Within ML-DFT (r2SCAN), LaNb3O9 (Pnma) is found to have a Poisson's ratio ν of 0.281.
Within ML-DFT (r2SCAN), orthorhombic Ga₄Sc₂Mg (Immm, no. 71) is found to have a Poisson's ratio ν of 0.250.
Within ML-DFT (r2SCAN), monoclinic PdYGe₃ (C2/m, no. 12) is found to have a Poisson's ratio ν of 0.301.
triclinic C₂₂H₃₄CoN₂O₂₀Zn (P1̄, no. 2) was studied in ML-r2SCAN+U, where its Poisson's ratio ν equals 0.311.
Within ML-DFT (r2SCAN), tetragonal Au₈Sb (I4/mmm, no. 139) is found to have a Poisson's ratio ν of 0.440.
Within ML-DFT (r2SCAN), rhombohedral Pd₃NiGe₈ (R3̄, no. 148) is found to have a Poisson's ratio ν of 0.373.
LaFe4In (F-43m) was studied in ML-DFT (r2SCAN), where its Poisson's ratio ν equals 0.335.
Within ML-r2SCAN+rVV10, orthorhombic BiSnInMg (Pmmm, no. 47) is found to have a Poisson's ratio ν of 0.427.
orthorhombic In₂Ti₃Mg₃ (Amm2, no. 38) was studied in ML-DFT (r2SCAN), where its Poisson's ratio ν equals 0.246.
Within ML-DFT (r2SCAN), orthorhombic RhPtTe₃ (Cmc2₁, no. 36) is found to have a Poisson's ratio ν of 0.329.
MgNi4In3 (P4/mmm) was studied in ML-DFT (r2SCAN), where its Poisson's ratio ν equals 0.340.
Sr2Sc2Al7Ag15 (P4/mmm) was studied in ML-DFT (r2SCAN), where its Poisson's ratio ν equals 0.326.
Within ML-DFT (r2SCAN), HfCu6Ga6 (Immm) is found to have a Poisson's ratio ν of 0.275.
monoclinic MoSc₂Sb₃ (C2, no. 5) was studied in ML-DFT (r2SCAN), where its Poisson's ratio ν equals 0.269.
Within ML-DFT (r2SCAN), cubic MoRe (Fd3̄m, no. 227) is found to have a Poisson's ratio ν of 0.312.
monoclinic SrNa₄O₃ (Cc, no. 9) was studied in ML-r2SCAN+U, where its Poisson's ratio ν equals 0.278.
CaLaCuSnO6 (P1) was studied in ML-r2SCAN+U, where its Poisson's ratio ν equals 0.301.
Li4Y3B7C6 (Pmm2) was studied in ML-DFT (r2SCAN), where its Poisson's ratio ν equals 0.187.
monoclinic Zn₅Pd₆Ti (C2/m, no. 12) was studied in ML-DFT (r2SCAN), where its Poisson's ratio ν equals 0.341.
Within ML-DFT (r2SCAN), cubic CoAu₆Y₂ (Fm3̄m, no. 225) is found to have a Poisson's ratio ν of 0.408.
Within ML-DFT (r2SCAN), tetragonal Pt₂Mg₂Ca (P4/mbm, no. 127) is found to have a Poisson's ratio ν of 0.325.
hexagonal Zr₃GaY₄ (P6₃/mmc, no. 194) was studied in ML-DFT (r2SCAN), where its Poisson's ratio ν equals 0.260.
Within ML-DFT (r2SCAN), monoclinic Ir₂Ca₅ (C2/c, no. 15) is found to have a Poisson's ratio ν of 0.291.
orthorhombic Ga₂Pt₂LaCa (Pccm, no. 49) was studied in ML-DFT (r2SCAN), where its Poisson's ratio ν equals 0.376.
Mg2Ir3Te (R-3m) was studied in ML-DFT (r2SCAN), where its Poisson's ratio ν equals 0.338.
cubic cadmium gallate (Fd3̄m, no. 227) was studied in ML-DFT (r2SCAN), where its Poisson's ratio ν equals 0.358.
Within ML-DFT (r2SCAN), hexagonal La₃Si₂Pt₄ (P6/mmm, no. 191) is found to have a Poisson's ratio ν of 0.374.
Within ML-DFT (r2SCAN), hexagonal Al₆Y₂Zr (P6/mmm, no. 191) is found to have a Poisson's ratio ν of 0.184.
Within ML-DFT (r2SCAN), monoclinic In₃Pd₂Mg₄ (C2/m, no. 12) is found to have a Poisson's ratio ν of 0.296.
Within ML-DFT (r2SCAN), tetragonal Ga₄BeIr₆Si (P4mm, no. 99) is found to have a Poisson's ratio ν of 0.355.
orthorhombic GaRuVHf (Fmm2, no. 42) was studied in ML-DFT (r2SCAN), where its Poisson's ratio ν equals 0.296.
Within ML-DFT (r2SCAN), ZrTi2Ni3C7 (P6/mmm) is found to have a Poisson's ratio ν of 0.268.